Values estimated by a neural network for materials that may not exist.

YIn3 on Ge(111) by ML-r²SCAN → interface energy 0.36 J/m2
CoIn3 contact to InGaAs2 (110) by ML-r²SCAN → interface energy 0.57 J/m2
SrSi on CdS(000-1) by ML-r²SCAN → interface energy -1.99 J/m2
Ho contact to ZnO (0001) by ML-r²SCAN → interface energy -7.10 J/m2
Mg2Y contact to AlSb (001) by ML-r²SCAN → interface energy -0.50 J/m2
NbIr contact to AlGaN2 (0001) by ML-r²SCAN → interface energy 1.07 J/m2
VB2 contact to β-Ga2O3 (100) by ML-r²SCAN → interface energy 1.51 J/m2
Hf2Si contact to InGaAs2 (001) by ML-r²SCAN → interface energy 0.36 J/m2
Sb contact to BeTe (110) by ML-r²SCAN → interface energy 0.65 J/m2
MgRh contact to diamond (111) by ML-r²SCAN → interface energy 3.37 J/m2
Cr3Si on CdS(10-10) by ML-r²SCAN → interface energy 1.77 J/m2
NiAs contact to ZnO (000-1) by ML-r²SCAN → interface energy 1.28 J/m2
HfPd3 contact to InGaP2 (110) by ML-r²SCAN → interface energy 1.00 J/m2
Hf contact to c-BN (110) by ML-r²SCAN → interface energy 1.33 J/m2
TaB contact to GaSb (110) by ML-r²SCAN → interface energy 1.84 J/m2
Mg contact to AlN (000-1) by ML-r²SCAN → interface energy 1.32 J/m2
Mo2B contact to H-terminated diamond (001) by ML-r²SCAN → interface energy 3.28 J/m2
V2Ga5 on Si(110) by ML-r²SCAN → interface energy 0.99 J/m2
Ni3Sn4 on GaSb(110) by ML-r²SCAN → interface energy 0.71 J/m2
PtSn4 contact to AlGaN2 (10-10) by ML-r²SCAN → interface energy 1.64 J/m2
IrSn2 contact to BAs (001) by ML-r²SCAN → interface energy 0.89 J/m2
Ti3Ir contact to BeTe (001) by ML-r²SCAN → interface energy 0.54 J/m2
HfNi2Ga contact to AlGaSb2 (001) by ML-r²SCAN → interface energy 0.65 J/m2
Ni2Si on Cd2SeTe(110) by ML-r²SCAN → interface energy 1.47 J/m2